Estimated by a model fitted to DFT

P63/mmc Zr3Al3C5(0001) on Im-3m Ta(110)
functional: estimated r2SCAN+rVV10
work of separation: 3.45 J/m2

tetragonal Zr2Si(101)/tetragonal Th2N2Te(101) junction
functional: estimated r2SCAN+rVV10
remark: this method failed a lab check: work of separation
work of separation: 1.41 J/m2

A15 Cr3Si(110)/pyrochlore Gd2Sn2O7(110) junction
functional: estimated r2SCAN+rVV10
remark: this method failed a lab check: work of separation
work of separation: 2.5 J/m2

tetragonal Co2B(101)/C15 ScNi2(100) junction
functional: estimated r2SCAN+rVV10
work of separation: 4.12 J/m2

C49 ZrSi2(001)/AlB2-type YSi2(11-20) junction
functional: estimated r2SCAN+rVV10
work of separation: 1.65 J/m2

P6/mmm ThNi2(10-10) on P-3m1 Co2AlSi2(0001)
functional: estimated r2SCAN+rVV10
work of separation: 4.63 J/m2

tetragonal Ba2HfS4(001)/cubic Cu3NbS4(100) junction
functional: estimated r2SCAN+rVV10
work of separation: 0.77 J/m2

tetragonal MoO2(101)/hexagonal WN(0001) junction
functional: estimated r2SCAN+rVV10
work of separation: 3.72 J/m2

cubic Rb2Te(111)/cubic BaF2(111) junction
functional: estimated r2SCAN+rVV10
work of separation: 0.17 J/m2

tetragonal Cr5B3(101)/cubic SrTiO3(100) junction
functional: estimated r2SCAN+rVV10
remark: this method failed a lab check: work of separation
work of separation: 2.88 J/m2

cubic LaS(100)/cubic Bi4Si3O12(110) junction
functional: estimated r2SCAN+rVV10
remark: this method failed a lab check: work of separation
work of separation: 1.14 J/m2

TiSi2(010) [Cmcm]/cubic LaZn(110) junction
functional: estimated r2SCAN+rVV10
work of separation: 2.67 J/m2